formula, method, remark, formation energy [eV/atom]
amorphous Ta42Sc34Hf24 oxide, ML-r2SCAN+rVV10, a learned potential made the glass, -3.44
amorphous C44Y30W26 oxide, ML-r2SCAN+rVV10, a learned potential made the glass, -2.67
"melt-quenched amorphous In–As–Te (38 at.% In, 33 at.% As and 29 at.% Te)", ML-r2SCAN+rVV10, a learned potential made the glass, -0.17
"melt-quenched amorphous Nb–P–Se (78 at.% Nb, 11 at.% P and 11 at.% Se)", ML-r2SCAN+rVV10, a learned potential made the glass, -0.33
amorphous Te50La26Bi13Co11 oxide, ML-r2SCAN+rVV10, a learned potential made the glass, -1.89
"melt-quenched amorphous Co–Zr–B–P (37 at.% Co, 17 at.% Zr, 16 at.% B and 30 at.% P)", ML-DFT (r2SCAN), a learned potential made the glass, -0.52
melt-quenched amorphous Ta₀.₃₄Si₀.₃₃Ti₀.₃₃Ox, ML-r2SCAN+rVV10, a learned potential made the glass, -3.07
melt-quenched amorphous Sn₀.₄₃Mg₀.₂₄Si₀.₁₈In₀.₁₅Ox, ML-r2SCAN+rVV10, a learned potential made the glass, -2.22
melt-quenched amorphous Sn₀.₃₆Zn₀.₃₅In₀.₁₅Si₀.₁₄Ox, ML-r2SCAN+rVV10, a learned potential made the glass, -1.90
"melt-quenched amorphous Ga–Ge–Si–Te (28 at.% Ga, 13 at.% Ge, 8 at.% Si and 51 at.% Te)", ML-r2SCAN+rVV10, a learned potential made the glass, -0.15
"melt-quenched amorphous Si–Te–S (58 at.% Si, 3 at.% Te and 39 at.% S)", ML-r2SCAN+rVV10, a learned potential made the glass, -0.25
"melt-quenched amorphous Ge–Sb–Te–Se (21 at.% Ge, 10 at.% Sb, 19 at.% Te and 50 at.% Se)", ML-r2SCAN+rVV10, a learned potential made the glass, -0.13